trigonal Ga₂Cr₃ZrC₂ (P3m1) by ML-r2SCAN -> mean interband ε2 from 800 to 2500 nm 31.6
hexagonal Cu₃Sr₂Si₇ (P6̄2m) by ML-r2SCAN -> mean interband ε2 from 800 to 2500 nm 37.3
Mg2IrPt (P4/mmm) by ML-r2SCAN -> mean interband ε2 from 800 to 2500 nm 32.3
rhombohedral Zr₄Al₆VLa₂ (R3̄m) by ML-r2SCAN -> mean interband ε2 from 800 to 2500 nm 39.7
rhombohedral Al₃GaHf₂ (R3̄m) by ML-r2SCAN -> mean interband ε2 from 800 to 2500 nm 37.0
cubic ZnGd₃O (Pm3̄m) by ML-r2SCAN -> mean interband ε2 from 800 to 2500 nm 27.9
YScHf2S4 (P2/m) by ML-r2SCAN -> mean interband ε2 from 800 to 2500 nm 16.2
trigonal Ru₂AlMn₂LaC₄ (P3) by ML-r2SCAN -> mean interband ε2 from 800 to 2500 nm 30.1
hexagonal Ga₃Mn₂La (P6/mmm) by ML-r2SCAN -> mean interband ε2 from 800 to 2500 nm 31.1
tetragonal SnZnIn₅ (P4/mmm) by ML-r2SCAN -> mean interband ε2 from 800 to 2500 nm 78.1
Y2ScGaC (P4/mmm) by ML-r2SCAN -> mean interband ε2 from 800 to 2500 nm 17.2
cubic Pd₂Y (Fd3̄m) by ML-r2SCAN -> mean interband ε2 from 800 to 2500 nm 41.8
orthorhombic Bi₃CeYb₄S₁₂ (Cmcm) by ML-r2SCAN -> mean interband ε2 from 800 to 2500 nm 4.8
ErZr4Cd (F-43m) by ML-r2SCAN -> mean interband ε2 from 800 to 2500 nm 52.9
tetragonal NbPa₂Zr₃As₃S (P4/mmm) by ML-r2SCAN -> mean interband ε2 from 800 to 2500 nm 38.0
LaY2ZrN4 (P2/m) by ML-r2SCAN -> mean interband ε2 from 800 to 2500 nm 1.1
Ti4CuZnN2 (P-6m2) by ML-r2SCAN -> mean interband ε2 from 800 to 2500 nm 38.7
orthorhombic Ag₅In₄La₁₂Sr₂Ba (Immm) by ML-r2SCAN -> mean interband ε2 from 800 to 2500 nm 38.9
tetragonal Ga₂Mn₅Si (I4/mmm) by ML-r2SCAN -> mean interband ε2 from 800 to 2500 nm 34.3
orthorhombic Mg₄N₃ (Immm) by ML-r2SCAN -> mean interband ε2 from 800 to 2500 nm 4.4
triclinic PtNiCuZn₂Y₂ (P1) by ML-r2SCAN -> mean interband ε2 from 800 to 2500 nm 43.4
tetragonal PtPdMo₂SnHf₄ (I422) by ML-r2SCAN -> mean interband ε2 from 800 to 2500 nm 39.3
rhombohedral Pd₃Y₂La₂ (R3̄m) by ML-r2SCAN -> mean interband ε2 from 800 to 2500 nm 35.2
hexagonal BiNi (P6₃/mmc) by ML-r2SCAN -> mean interband ε2 from 800 to 2500 nm 41.0